ML-r²SCAN+rVV10 with HSE06 band edges predicts that monolayer PtS2 on VN(100) (remark: this method failed a lab check) has an electron barrier of 0.65 eV.
ML-r²SCAN+rVV10 with HSE06 band edges gives the Pd(111)/1L-PtS2 contact (remark: this method failed a lab check) an electron barrier of 1.26 eV.
ML-r²SCAN+rVV10 with HSE06 band edges predicts that the Ni(111)/1L-MoSSe (S side down) contact (remark: this method failed a lab check) has an electron barrier of 0.66 eV.
ML-r²SCAN+rVV10 with HSE06 band edges predicts that the TiN(100)/1L-WSe2 contact (remark: this method failed a lab check) has an electron barrier of 0.20 eV.
ML-r²SCAN+rVV10 with HSE06 band edges gives the RuAl(110)/1L-h-BN contact (remark: this method failed a lab check) an electron barrier of 3.05 eV.
ML-r²SCAN+rVV10 with HSE06 band edges predicts that monolayer PtSe2 on Au(110) (remark: this method failed a lab check) has an electron barrier of 0.79 eV.
ML-r²SCAN+rVV10 with HSE06 band edges predicts that the HfTe2/1L-antimonene contact (remark: this method failed a lab check) has an electron barrier of 1.39 eV.
ML-r²SCAN+rVV10 with HSE06 band edges gives monolayer WSe2 on NiSi2(111) (remark: this method failed a lab check) an electron barrier of 0.94 eV.
ML-r²SCAN+rVV10 with HSE06 band edges gives the Fe(110)/1L-MoTe2 contact (remark: this method failed a lab check) an electron barrier of 0.67 eV.
ML-r²SCAN+rVV10 with HSE06 band edges predicts that the Al(100)/1L-PtS2 contact (remark: this method failed a lab check) has an electron barrier of 1.09 eV.
ML-r²SCAN+rVV10 with HSE06 band edges gives the Fe(110)/1L-SnSe2 contact (remark: this method failed a lab check) an electron barrier of 0.38 eV.
ML-r²SCAN+rVV10 with HSE06 band edges gives the 1T-TaS2/1L-WSi2N4 contact (remark: this method failed a lab check) an electron barrier of 2.18 eV.
ML-r²SCAN+rVV10 with HSE06 band edges gives the ZrN(100)/1L-Sb2Te3 contact (remark: this method failed a lab check) an electron barrier of -0.44 eV.
ML-r²SCAN+rVV10 with HSE06 band edges predicts that the CoSi2(111)/1L-MoSSe (S side down) contact (remark: this method failed a lab check) has an electron barrier of 0.77 eV.
ML-r²SCAN+rVV10 with HSE06 band edges gives monolayer WSe2 on HfSiS (remark: this method failed a lab check) an electron barrier of 1.27 eV.
ML-r²SCAN+rVV10 with HSE06 band edges gives the Sb(01-12)/1L-GeS contact (remark: this method failed a lab check) an electron barrier of 1.14 eV.